| crystal | space group | case | functional | remark | donor level (+/0) above Ev [eV] |
|---|---|---|---|---|---|
| cadmium metastannate (CdSnO3) | R3c | missing Sn atom (VSn) | ML-r2SCAN with HSE06 band edges | further charges may be stable | 1.60 |
| ordered In0.5Al0.5N | I-42d | Sn on the In site (SnIn) | ML-r2SCAN with HSE06 band edges | further charges may be stable | 2.56 |
| ScAs | F-43m | Se on As's site | ML-DFT-HSE06 | further charges may be stable | 2.13 |
| Mg3N2 | Ia-3 | C on N's site | ML-r2SCAN with HSE06 band edges | further charges may be stable | 0.91 |